| compound | symmetry | theory | result |
|---|---|---|---|
| As4 Ge1 Mg2 Si1 | I-4 | ML-DFT-r2SCAN | optical dielectric constant calculated with r2SCAN 9.3 |
| Nb2 Pt4 Sb4 Ti1 | I-42m | ML-DFT-HSE06 | high-frequency dielectric constant 16.7 |
| Li4 Mg2 Se2 Si1 | P-3m1 | ML-DFT-r2SCAN | high-frequency dielectric constant 6.63 |
| Na3PaSn2S6 | R3m | ML-DFT-HSE06 | high-frequency dielectric constant 6.48 |
| Bi1 Br1 F3 H1 Sn1 | P2/m | ML-DFT-r2SCAN | optical dielectric constant calculated with r2SCAN 4.22 |
| Cu1 Mg6 Se11 Zn4 | P2_1/m | ML-r2SCAN and r2SCAN+rVV10 | high-frequency dielectric constant 6.83 |
| Bi1 Ir1 Zr1 | F-43m | ML-DFT-HSE06 | high-frequency dielectric constant 16.4 |
| Li2GaAlTe4 | I-4 | ML-DFT-r2SCAN | optical dielectric constant calculated with r2SCAN 6.05 |
| Mn2O3 | Fdd2 | ML-r2SCAN0 | high-frequency dielectric constant 5.69 |
| Bi3 O6 Sc1 | C2 | ML-r2SCANh | high-frequency dielectric constant 5.18 |
| Ac1 Gd1 K2 Po4 | P-1 | ML-DFT-r2SCAN | optical dielectric constant calculated with r2SCAN 6.52 |
| F6 S2 Sb1 | P-1 | ML-DFT-HSE06 | high-frequency dielectric constant 2.50 |
| Ag1 Ba1 Bi1 Te3 | P2_1/m | ML-r2SCAN and r2SCAN+rVV10 | high-frequency dielectric constant 10.6 |
| Sr2Al2SnO10 | C2 | ML-r2SCAN and HSE06 | high-frequency dielectric constant 2.82 |
| Fe1 N1 O1 Sn1 | Pmn2_1 | ML-DFT-r2SCAN | optical dielectric constant calculated with r2SCAN 8.9 |
| As1 La1 O6 Sr2 | Fm-3m | ML-DFT-HSE06 | high-frequency dielectric constant 3.75 |
| Bi5 O12 Y3 | P1 | ML-DFT-HSE06 | high-frequency dielectric constant 4.53 |
| Na3Zn2I3O7F8 | C2/c | ML-DFT-r2SCAN | high-frequency dielectric constant 2.75 |
| Hf4 O11 Y2 | P-1 | ML-DFT-r2SCAN | optical dielectric constant calculated with r2SCAN 4.26 |
| LiAsTe2 | P-4m2 | ML-DFT-r2SCAN | optical dielectric constant calculated with r2SCAN 19.6 |
| Al7BN8 | Cm | ML-DFT-r2SCAN | optical dielectric constant calculated with r2SCAN 4.38 |
| KNa2SnSe2O9 | P-1 | ML-DFT-HSE06 | high-frequency dielectric constant 2.63 |
| Er4 O24 Rb1 Ta2 Tl1 W4 | C2 | ML-PBE0 | high-frequency dielectric constant 3.80 |
| SrZnSbI | R-3m | ML-DFT-HSE06 | high-frequency dielectric constant 7.22 |